Properties predicted by machine learning for possibly hypothetical materials (not simulated directly).

Ge6Co (space group R-3, no. 148), (21-31) facet by ML-r2SCAN+rVV10 => γ_surf 1.11 J m-2
La2O3(0001) [P-3m1]/NaBiO3(0001) [R-3] interface by ML-r2SCAN+rVV10 with HSE06 band edges => VBO (La2O3 relative to NaBiO3) 1.50 eV
HgZnTe2 (space group P-4m2, no. 115), Zn_Hg center, optimal growth conditions for forming the defect by ML-r2SCAN+rVV10 with HSE06 band edges (remark: further charges may be stable) => defect formation energy at mid-gap -0.03 eV
C17H14BOV (space group P-1, no. 2) by ML-HSE06 hybrid DFT => estimated band gap E_g 3.15 eV